Estimates from a network trained on simulations for materials that may not exist

[ML-DFT-r2SCAN] Ag3P2Se8Y (space group C2/c): high-frequency dielectric constant ε_∞ (r2SCAN) = 7.1
[ML-DFT-r2SCAN] Ho3GaO6 (space group Cmc21): high-frequency dielectric constant ε_∞ (r2SCAN) = 3.9
[ML-DFT-HSE06] Li8O3Pb4S9 (space group P63/m): ε_inf = 6.1
[ML-DFT-r2SCAN] AsBiTe3 (space group Pnma): high-frequency dielectric constant ε_∞ (r2SCAN) = 23
[ML-DFT-HSE06] Cs3As4OBr6F7 (space group P1): ε_inf = 2.7
[ML-HSE06, on the structure from r2SCAN] O10PtSeTeTi (space group C2/c): high-frequency dielectric constant (HSE06) = 4.9
[ML-DFT-r2SCAN] F8InO16Sc7Sr8 (space group P4/mmm): ε_inf = 3.5
[ML-r2SCAN+U and HSE06] CsF8K2U (space group I4/mmm): ε_inf = 2.1
[ML-DFT-r2SCAN] F7YZr (space group P21): ε_inf = 2.2
[ML-DFT-HSE06] Mn7O16Si (space group Cmmm): ε_inf = 7.5
[ML-DFT-r2SCAN] Hf6O36Sr12TiZr5 (space group P4/mmm): ε_inf = 4.2
[ML-r2SCAN+U and HSE06] Co3In2MgO10Sr (space group P21): ε_inf = 5.6